# Properties predicted by machine learning for known or invented materials (not calculations)

| Crystal | Space group | Functional | Remark | Predicted band gap E_g [eV] |
|---|---|---|---|---|
| rhombohedral NaCu3Se3 | R-3, rhombohedral | ML-r²SCAN | - | 0.00 |
| rhombohedral Ca5Cr2S3O20 | R3, rhombohedral | ML-r²SCAN | - | 2.14 |
| cubic LaSm7Te14Se2 | P-43m, cubic | ML-r2SCAN+rVV10 | 4f levels left out | 0.00 |
| NbSnGa6Sb8 | F-43m | ML-r2SCAN+rVV10 | - | 0.00 |
| monoclinic CaP6ON10 | C2/m, monoclinic | ML-r2SCAN+rVV10 | - | 4.51 |
| orthorhombic La8IrPd3Rh2 | Pmmm, orthorhombic | ML-r²SCAN | - | 0.00 |
| monoclinic rubidium germanium bromide | P2_1/m, monoclinic | ML-r2SCAN+rVV10 | - | 3.20 |
| K2LiGaAs2 | Cmce | ML-r²SCAN | - | 1.40 |
| cubic Mg2CoO4 | Fd-3m, cubic | ML-r2SCAN+U+rVV10 | - | 1.43 |
| orthorhombic Rb2AuSbS4 | Pbcm, orthorhombic | ML-r²SCAN | - | 1.96 |
| Zr3AsC4 | Pm-3m | ML-r²SCAN | - | 0.00 |
| monoclinic La6Al5Cu4Pd2Au3 | P2_1/m, monoclinic | ML-r2SCAN+rVV10 | - | 0.00 |
| orthorhombic Rb4Bi3Au3 | Immm, orthorhombic | ML-r²SCAN | - | 0.61 |
| rhombohedral PaB2C | R-3m, rhombohedral | ML-r²SCAN | - | 0.00 |
| tetragonal Tl3Cd4In9Cl24 | I-42d, tetragonal | ML-r2SCAN+U+rVV10 | - | 2.99 |
| TiNi2In | P63/mmc | ML-r²SCAN | - | 0.00 |
| Y5Ge4 | P63/mcm | ML-r²SCAN | - | 0.00 |
| monoclinic AgNbF8 | P2_1, monoclinic | ML-r2SCAN+rVV10 | - | 1.35 |
| monoclinic TlSrPS4 | P2_1, monoclinic | ML-r2SCAN+rVV10 | - | 2.46 |
| In3Ga2H6F9 | Fmmm | ML-r²SCAN | - | 2.65 |
| monoclinic GdZr2O4 | P2_1/m, monoclinic | ML-r²SCAN | - | 0.00 |
| monoclinic Pr3Si2S8Cl | C2/c, monoclinic | ML-r2SCAN+rVV10 | 4f levels left out | 3.06 |
| tetragonal MgCrRu2C | P4/mmm, tetragonal | ML-r²SCAN | - | 0.00 |
| triclinic ordered Sr3.75Ca1.25GeSb2 | P-1, triclinic | ML-r²SCAN | - | 0.80 |
| trigonal Ta3Nb2Ag | P3m1, trigonal | ML-r²SCAN | - | 0.00 |
| tetragonal In11Se16 | P-4m2, tetragonal | ML-r2SCAN+rVV10 | - | 0.00 |
| MnPdPtTiO6 | Cccm | ML-r2SCAN+U | - | 0.45 |
| monoclinic TiNb3C2 | Pm, monoclinic | ML-r²SCAN | - | 0.00 |
| trigonal K2Na4BaSr2O6 | P-3m1, trigonal | ML-r2SCAN+rVV10 | - | 3.16 |
| cubic Ni8C | Fm-3m, cubic | ML-r²SCAN | - | 0.00 |
| orthorhombic CsGdMgS3 | Cmcm, orthorhombic | ML-r2SCAN+rVV10 | - | 3.13 |
| tetragonal TaV2Te5PtW2 | P4/nmm, tetragonal | ML-r2SCAN+rVV10 | - | 0.00 |